{"formula": "melt-quenched amorphous Si₀.₇₄Ti₀.₂₆O₀.₆₃₃N₀.₉₁₁", "xc": "ML-r2SCAN with HSE06's shift", "remark": "a learned potential made the glass; this method failed a lab check", "predicted Tauc gap [eV]": 3.4}
{"formula": "amorphous Sb53Ti19Ca15B13 oxide", "xc": "ML-r2SCAN with HSE06's shift", "remark": "a learned potential made the glass; this method failed a lab check", "predicted Tauc gap [eV]": 3.8}
{"formula": "melt-quenched amorphous 74SiO₂–16MgO–10HfO₂ (mol%)", "xc": "ML-r2SCAN with HSE06's shift", "remark": "a learned potential made the glass; this method failed a lab check", "predicted Tauc gap [eV]": 6.4}
{"formula": "melt-quenched amorphous 85.1BaO–14.9Y₂O₃ (mol%)", "xc": "ML-r2SCAN with HSE06's shift", "remark": "a learned potential made the glass; this method failed a lab check", "predicted Tauc gap [eV]": 3.8}
{"formula": "amorphous Cr71Ca29 oxide", "xc": "ML-r2SCAN with HSE06's shift", "remark": "a learned potential made the glass; this method failed a lab check", "predicted Tauc gap [eV]": 3.9}
{"formula": "melt-quenched amorphous 41.8Ta₂O₅–48.2PbO–9.9ZrO₂ (mol%)", "xc": "ML-r2SCAN with HSE06's shift", "remark": "a learned potential made the glass; this method failed a lab check", "predicted Tauc gap [eV]": 4.2}
{"formula": "amorphous Cu75Zn17As8 oxide", "xc": "ML-r2SCAN with HSE06's shift", "remark": "a learned potential made the glass; this method failed a lab check", "predicted Tauc gap [eV]": 3.1}
{"formula": "melt-quenched amorphous 27.4Ta₂O₅–52.2MgO–20.4ZrO₂ (mol%)", "xc": "ML-r2SCAN with HSE06's shift", "remark": "a learned potential made the glass; this method failed a lab check", "predicted Tauc gap [eV]": 5.0}
{"formula": "melt-quenched amorphous MgO₀.₀₈₃N₀.₆₁₁", "xc": "ML-r2SCAN with HSE06's shift", "remark": "a learned potential made the glass; this method failed a lab check", "predicted Tauc gap [eV]": 2.4}
{"formula": "melt-quenched amorphous 35B₂O₃–33La₂O₃–32Ta₂O₅ (mol%)", "xc": "ML-r2SCAN with HSE06's shift", "remark": "a learned potential made the glass; this method failed a lab check", "predicted Tauc gap [eV]": 5.2}
{"formula": "melt-quenched amorphous Se₄₆As₂₆Te₂₈", "xc": "ML-r2SCAN with HSE06's shift", "remark": "a learned potential made the glass; this method failed a lab check", "predicted Tauc gap [eV]": 1.0}
{"formula": "melt-quenched amorphous 63.9Ga₂O₃–36.1CaO (mol%)", "xc": "ML-r2SCAN with HSE06's shift", "remark": "a learned potential made the glass; this method failed a lab check", "predicted Tauc gap [eV]": 3.6}
{"formula": "melt-quenched amorphous Ge₇S₆₁Te₃₂", "xc": "ML-r2SCAN with HSE06's shift", "remark": "a learned potential made the glass; this method failed a lab check", "predicted Tauc gap [eV]": 1.0}
{"formula": "melt-quenched amorphous 44.7Al₂O₃–37.4HfO₂–17.9Ta₂O₅ (mol%)", "xc": "ML-r2SCAN with HSE06's shift", "remark": "a learned potential made the glass; this method failed a lab check", "predicted Tauc gap [eV]": 5.0}
{"formula": "amorphous Hf39Co35Ti26 oxide", "xc": "ML-r2SCAN with HSE06's shift", "remark": "a learned potential made the glass; this method failed a lab check", "predicted Tauc gap [eV]": 4.1}
{"formula": "amorphous Zr77Al15Si8 oxide", "xc": "ML-r2SCAN with HSE06's shift", "remark": "a learned potential made the glass; this method failed a lab check", "predicted Tauc gap [eV]": 5.2}
{"formula": "amorphous As38Ge29Te24Se9", "xc": "ML-r2SCAN with HSE06's shift", "remark": "a learned potential made the glass; this method failed a lab check", "predicted Tauc gap [eV]": 0.6}
{"formula": "melt-quenched amorphous 53.1ZrO₂–13La₂O₃–19.2WO₃–14.7TiO₂ (mol%)", "xc": "ML-r2SCAN with HSE06's shift", "remark": "a learned potential made the glass; this method failed a lab check", "predicted Tauc gap [eV]": 4.3}
{"formula": "melt-quenched amorphous 69.5SnO₂–25.3MgO–5.3In₂O₃ (mol%)", "xc": "ML-r2SCAN with HSE06's shift", "remark": "a learned potential made the glass; this method failed a lab check", "predicted Tauc gap [eV]": 2.5}
{"formula": "melt-quenched amorphous 73.4La₂O₃–10.1Al₂O₃–16.5SiO₂ (mol%)", "xc": "ML-r2SCAN with HSE06's shift", "remark": "a learned potential made the glass; this method failed a lab check", "predicted Tauc gap [eV]": 5.2}
{"formula": "melt-quenched amorphous Ge₃Se₈₇Nb₁₀", "xc": "ML-r2SCAN with HSE06's shift", "remark": "a learned potential made the glass; this method failed a lab check", "predicted Tauc gap [eV]": 1.4}
{"formula": "amorphous Y63Hf37 oxynitride with 37% N", "xc": "ML-r2SCAN with HSE06's shift", "remark": "a learned potential made the glass; this method failed a lab check", "predicted Tauc gap [eV]": 3.4}
{"formula": "melt-quenched amorphous 81.7SiO₂–17.2B₂O₃–1.2P₂O₅ (mol%)", "xc": "ML-r2SCAN with HSE06's shift", "remark": "a learned potential made the glass; this method failed a lab check", "predicted Tauc gap [eV]": 8.2}
{"formula": "melt-quenched amorphous Nb₀.₅₃Hf₀.₄₇O₁.₁₃₃N₀.₇₅₅", "xc": "ML-r2SCAN with HSE06's shift", "remark": "a learned potential made the glass; this method failed a lab check", "predicted Tauc gap [eV]": 3.0}
{"formula": "melt-quenched amorphous 60GeO₂–40SiO₂ (mol%)", "xc": "ML-r2SCAN with HSE06's shift", "remark": "a learned potential made the glass; this method failed a lab check", "predicted Tauc gap [eV]": 5.4}
{"formula": "melt-quenched amorphous Sb₃₇Ge₂₈Se₁₆Te₁₉", "xc": "ML-r2SCAN with HSE06's shift", "remark": "a learned potential made the glass; this method failed a lab check", "predicted Tauc gap [eV]": 0.4}
{"formula": "melt-quenched amorphous Ge₂₅In₁₂Te₆₃", "xc": "ML-r2SCAN with HSE06's shift", "remark": "a learned potential made the glass; this method failed a lab check", "predicted Tauc gap [eV]": 0.5}
{"formula": "melt-quenched amorphous Sb₂₅Hf₄Se₆₂S₉", "xc": "ML-r2SCAN with HSE06's shift", "remark": "a learned potential made the glass; this method failed a lab check", "predicted Tauc gap [eV]": 1.3}
{"formula": "melt-quenched amorphous 55.3ZrO₂–17.6Y₂O₃–27.1HfO₂ (mol%)", "xc": "ML-r2SCAN with HSE06's shift", "remark": "a learned potential made the glass; this method failed a lab check", "predicted Tauc gap [eV]": 5.2}
{"formula": "melt-quenched amorphous Si₀.₈₂Zr₀.₁₈O₀.₂₈₆N₁.₁₄₃", "xc": "ML-r2SCAN with HSE06's shift", "remark": "a learned potential made the glass; this method failed a lab check", "predicted Tauc gap [eV]": 3.5}
{"formula": "melt-quenched amorphous 94ZrO₂–6SiO₂ (mol%)", "xc": "ML-r2SCAN with HSE06's shift", "remark": "a learned potential made the glass; this method failed a lab check", "predicted Tauc gap [eV]": 5.1}
{"formula": "melt-quenched amorphous 36.1Y₂O₃–55.8HfO₂–8.2WO₃ (mol%)", "xc": "ML-r2SCAN with HSE06's shift", "remark": "a learned potential made the glass; this method failed a lab check", "predicted Tauc gap [eV]": 4.6}